README: all listed values are machine-learned estimates of what the stated method would give and should not be cited as calculations or measurements. Some random noise has been added.

System: Se occupying one Si site in the interfacial region of TaC/Si(110) (remark: an idealized interface); functional: ML-estimated r2SCAN; interface segregation energy (lowest-energy interface site minus semiconductor bulk site): -2.2 eV.
The bulk-to-interface transfer energy (dopant energy at the best interface site minus that in the semiconductor) that ML-estimated r2SCAN assigns to a single Ru interstitial at the interface between PtGe2 (CaCl2 type) and Ge(111) (remark: an idealized interface) is -2.5 eV.
As for the Zr5Si3/Si(111) heterointerface hosting the Ge_Si substitutional defect (remark: an idealized interface), the segregation energy (dopant energy at the best interface site minus that inside the semiconductor) with ML-estimated r2SCAN comes out at -0.01 eV.
Next is an extra C atom between lattice sites at the interface between NiP3 (relaxed from COD 1526484) and Si(110) (remark: an idealized interface), where ML-estimated r2SCAN puts the segregation energy per dopant atom at -1.6 eV.
In this work, the solute segregation energy (energy with the dopant at its preferred interface site less that with it in the semiconductor) for an interface between amorphous Al0.6Ti0.4O1.7 and Si(001) containing the N-on-Si substitution (remark: an idealized interface; a learned potential made the glass) at the ML-estimated r2SCAN level is -1.5 eV.
ML-estimated r2SCAN puts the energy of segregation (dopant at the optimal interface site minus dopant in the semiconductor) for a single Ge atom replacing Si placed at the amorphous SiO2-on-Si(001) interface (remark: an idealized interface; a learned potential made the glass) at -0.18 eV.
As for Sb substituting for Ge at the interface between ErSi and Ge(110) (remark: an idealized interface), the segregation energy (negative when the best interface site is more stable than a site inside the semiconductor) with ML-estimated r2SCAN comes out at -1.1 eV.
Method: ML-estimated r2SCAN; property: energy of segregation (dopant at the optimal interface site minus dopant in the semiconductor); structure: the Fe_i defect at an interface site in the Hf5Ge3/Si(111) stack (remark: an idealized interface); value: about -2.7 eV.
For one Mo atom in an interstitial position where Cu meets Si(110) (remark: an idealized interface), the ML-estimated r2SCAN interface segregation energy (referenced to the dopant inside the semiconductor, negative if the best interface site attracts it) is about -1.7 eV.
The short answer is that the ML-estimated r2SCAN interfacial segregation energy (energy at the preferred interface site, taking the semiconductor interior as zero) for substitutional Zn on the Si site at the amorphous Y2O3/SiGe(001) interface (remark: an idealized interface; a learned potential made the glass) is -1.4 eV.
For the interface segregation energy (lowest-energy interface site minus semiconductor bulk site) for Mg at a site normally held by Si at the plane of contact between Sr and Si(001) (remark: an idealized interface), the ML-estimated r2SCAN value is -2.34 eV.
In this work, the interface segregation energy (lowest-energy interface site minus semiconductor bulk site) for the Ti interstitial at the interface of SiGe(001) with an overlayer of NiSi2 (remark: an idealized interface) at the ML-estimated r2SCAN level is about -2.38 eV.
The short answer is that the ML-estimated r2SCAN dopant segregation energy (positive if the dopant prefers the semiconductor interior to every interface site) for substitutional N on the Ge site at the junction of VRh3 and Ge(001) (remark: an idealized interface) is -1.8 eV.
In this work, the segregation energy (best interface site versus semiconductor bulk, negative values favour pile-up) for the Au_i defect located at the Ge(111)/Pt2Ge boundary (remark: an idealized interface) at the ML-estimated r2SCAN level is about -1.7 eV.
System: a substitutional As atom at the interface between Pd (fcc) and Si(111) (remark: an idealized interface); functional: ML-estimated r2SCAN; dopant segregation energy (best interface site relative to the semiconductor interior, negative if the interface is preferred): about -0.7 eV.
For a system consisting of Al on SiGe(001) with the Bi-on-Si substitution at the interface (remark: an idealized interface), the ML-estimated r2SCAN interface segregation energy (referenced to the dopant inside the semiconductor, negative if the best interface site attracts it) is -0.65 eV.
For an interstitial Hf atom at the plane of contact between NiP3 and Si(110) (remark: an idealized interface), the ML-estimated r2SCAN segregation energy (best interface site versus semiconductor bulk, negative values favour pile-up) is -3.0 eV.
